# A fitted model's guesses for known or invented materials (not calculations)

When non-crystalline Te18Se45F37 is calculated with ML-r²SCAN with HSE06's shift (remark: a learned potential made the glass; this method failed a lab check), the estimated Eg (Tauc) is 1.8 eV.

We ran ML-r²SCANh on BaHf2O5 (Pnma) and found that its static dielectric constant is 14.

We ran ML-r²SCAN+rVV10 on Rb4LaNp3S8 (R-3m) and found that its estimated bandgap energy is 0.6 eV.

When interstitial H in C6H8N2 (P21/c) is calculated with ML-r²SCAN with HSE06 band edges (remark: further charges may be stable), the ε(0/+) − Ev is 1.9 eV.

When Si0.375Ge0.5Sn0.125/Si on GaAs(001) is calculated with ML-HSE06 + SOC (remark: this method failed a lab check), the ΔEv (first layer relative to the second layer) is 0.5 eV.

We ran ML-DFT-r2SCAN on non-crystalline 68.4SiO2·18.4La2O3·13.2Ta2O5 (remark: a learned potential made the glass) and found that its formation energy is -3.2 eV/atom.

We ran ML-DFT-r2SCAN on NiZrPt (P-62m) and found that its plasma energy ħω_p is 3.3 eV.

We ran ML-DFT-HSE06 on amorphous As73La27 oxynitride with 17% N (remark: a learned potential made the glass) and found that its estimated bandgap with tail states is 3.9 eV.